Estimated by a model fitted to DFT

Q: What does ML-estimated r2SCAN+rVV10 give for Tl(0001) in contact with Al-terminated Ti2AlN(0001) (211 MAX structure) (remark: this method has passed no lab check, and failed one on pairs that react)?
A: The work of separation is 1.19 J m⁻².

Task: estimate the ML-estimated r2SCAN+rVV10 result for Zr3Te(100) on a LaRu2(110) substrate.
Answer: work of separation 3.63 J m⁻²

Task: estimate the ML-estimated r2SCAN+rVV10 result for Pt(111) on a GaAs(111)A substrate (remark: this method failed a lab check: work of separation).
Answer: work of separation 2.31 J m⁻²

Task: estimate the ML-estimated r2SCAN+rVV10 result for VN(100) on a Zr3AlN(021) substrate.
Answer: work of separation 3.58 J m⁻²

Task: estimate the ML-estimated r2SCAN+rVV10 result for Pm-3m HfRu(100) on P-3m1 MgBr2(0001) (remark: this method failed a lab check: work of separation).
Answer: work of separation 0.68 J m⁻²

Q: What does ML-estimated r2SCAN+rVV10 give for Pa-3 PdSb2(100) on Fm-3m Cu(111)?
A: The work of separation is 1.86 J m⁻².

Task: estimate the ML-estimated r2SCAN+rVV10 result for YSi(111) on a LiBr(110) substrate (remark: this method failed a lab check: work of separation).
Answer: work of separation 0.71 J m⁻²

Task: estimate the ML-estimated r2SCAN+rVV10 result for La(111) in contact with HfO2(100) (polar orthorhombic hafnia structure) (remark: this method failed a lab check: a work of adhesion's change between two substrates).
Answer: work of separation 1.8 J m⁻²

Task: estimate the ML-estimated r2SCAN+rVV10 result for VTc(111) on a PaIr3(111) substrate.
Answer: work of separation 4.53 J m⁻²

Q: What does ML-estimated r2SCAN+rVV10 give for Pm-3m YbHg(100) on P21/m HfS3(001) (remark: this method failed a lab check: work of separation)?
A: The work of separation is 2.2 J m⁻².

Q: What does ML-estimated r2SCAN+rVV10 give for KBr(100) on a Cd2GeAs4(001) substrate?
A: The work of separation is 0.23 J m⁻².

Q: What does ML-estimated r2SCAN+rVV10 give for Th(111) on a SrPd5(11-21) substrate?
A: The work of separation is 3.69 J m⁻².

Q: What does ML-estimated r2SCAN+rVV10 give for Pt(110) on a ZrSi2(021) substrate?
A: The work of separation is 4.78 J m⁻².

Task: estimate the ML-estimated r2SCAN+rVV10 result for Pm-3m ScAl3(100) on P-3m1 CaCd2Sb2(0001) (remark: this method failed a lab check: work of separation).
Answer: work of separation 1.3 J m⁻²

Q: What does ML-estimated r2SCAN+rVV10 give for Pd7Se2(10-1) on a SrPd2(100) substrate?
A: The work of separation is 2.83 J m⁻².

Q: What does ML-estimated r2SCAN+rVV10 give for ZrMo2(111) on a Nb(110) substrate?
A: The work of separation is 5.38 J m⁻².

Q: What does ML-estimated r2SCAN+rVV10 give for TiAl3(101) on a ScRh3(111) substrate?
A: The work of separation is 4.2 J m⁻².

Q: What does ML-estimated r2SCAN+rVV10 give for Nb3Si2(110) on a RbAu(110) substrate (remark: this method failed a lab check: work of separation)?
A: The work of separation is 1.81 J m⁻².

Task: estimate the ML-estimated r2SCAN+rVV10 result for PbF2(110) on a SiC(110) [F-43m] substrate.
Answer: work of separation 2.27 J m⁻²

Task: estimate the ML-estimated r2SCAN+rVV10 result for Au(111) on a ScGe2(001) substrate.
Answer: work of separation 2.19 J m⁻²

Q: What does ML-estimated r2SCAN+rVV10 give for Pm-3m SrHg(111) on I4/mcm CuAl2(110)?
A: The work of separation is 1.65 J m⁻².

Task: estimate the ML-estimated r2SCAN+rVV10 result for Fm-3m PaAs(100) on Fm-3m Au(111).
Answer: work of separation 2.04 J m⁻²

Q: What does ML-estimated r2SCAN+rVV10 give for P6/mmm ZrB2(10-11) on P63/mmc Tl(10-10)?
A: The work of separation is 1.59 J m⁻².

Q: What does ML-estimated r2SCAN+rVV10 give for body-centered cubic W(100) on a ZnP2(001) substrate (remark: this method failed a lab check: work of separation)?
A: The work of separation is 3.27 J m⁻².

Task: estimate the ML-estimated r2SCAN+rVV10 result for Dy(0001) on a PdCu3(100) substrate.
Answer: work of separation 3.59 J m⁻²

Task: estimate the ML-estimated r2SCAN+rVV10 result for FeAl3Si2(001) on a Gd2BiO2(001) substrate.
Answer: work of separation 2.28 J m⁻²

Q: What does ML-estimated r2SCAN+rVV10 give for Co2FeSi(100) on a KTaO3(100) substrate (remark: this method failed a lab check: work of separation)?
A: The work of separation is 1.51 J m⁻².

Q: What does ML-estimated r2SCAN+rVV10 give for HfIr3(100) on a Co2AlSi2(01-11) substrate?
A: The work of separation is 5.53 J m⁻².

Q: What does ML-estimated r2SCAN+rVV10 give for MgAl2Se4(0001) on a MgTe(10-10) substrate?
A: The work of separation is 0.16 J m⁻².

Task: estimate the ML-estimated r2SCAN+rVV10 result for cubic CdS(100) on a CaSe(100) substrate.
Answer: work of separation 0.86 J m⁻²

Q: What does ML-estimated r2SCAN+rVV10 give for Fm-3m Co(111) on C2/m MgV2O6(001) (remark: this method failed a lab check: work of separation)?
A: The work of separation is 1.38 J m⁻².

Q: What does ML-estimated r2SCAN+rVV10 give for Cr(110) on a TiGe2(111) substrate?
A: The work of separation is 3.17 J m⁻².